Surrogate-model predictions

VB(010)/YB2(10-11) junction | estimated r²SCAN+rVV10 | work of interfacial separation: 3.92 J m⁻²
P4/mmm FePd(001) on P-3m1 ZrS2(0001) | estimated r²SCAN+rVV10 (remark: this method failed a lab check: work of separation) | work of interfacial separation: 2.36 J m⁻²
P-3m1 Ti2O(0001) on Fd-3m YRh2(111) | estimated r²SCAN+rVV10 | work of interfacial separation: 3.93 J m⁻²
V(110) on ZnO(10−10) (wurtzite structure) | estimated r²SCAN+rVV10 (remark: this method failed a lab check: a work of adhesion's change between two substrates) | work of separation (WoS): 2.7 J m⁻²
Hf(0001) on top of Sr-terminated orthorhombic perovskite-type SrHfO3(010) | estimated r²SCAN+rVV10 (remark: this method failed a lab check: a work of adhesion's change between two substrates) | work of separation (WoS): 1.41 J m⁻²
Ce(001) on top of tugarinovite-type WO2(100) | estimated r²SCAN+rVV10 (remark: this method has passed no lab check, and failed one on pairs that react) | work of separation (WoS): 2.7 J m⁻²
Fm-3m HfB12(110) on Cmc21 Si2N2O(110) | estimated r²SCAN+rVV10 (remark: this method failed a lab check: work of separation) | work of interfacial separation: 2.79 J m⁻²
RbLaS2(10-14)/Sr3BiN(110) junction | estimated r²SCAN+rVV10 | work of interfacial separation: 0.69 J m⁻²
Ti2C(100)/tetragonal PbTiO3(210) junction | estimated r²SCAN+rVV10 (remark: this method failed a lab check: work of separation) | work of interfacial separation: 3.48 J m⁻²
Fm-3m Rh(100) on Pm-3m Ti3AlN(100) | estimated r²SCAN+rVV10 | work of interfacial separation: 5.24 J m⁻²
SrAs(10-10)/InAs(110) junction | estimated r²SCAN+rVV10 | work of interfacial separation: 0.96 J m⁻²
Fm-3m BaTe(100) on P21/m Zn3Mo2O9(101) | estimated r²SCAN+rVV10 | work of interfacial separation: 0.64 J m⁻²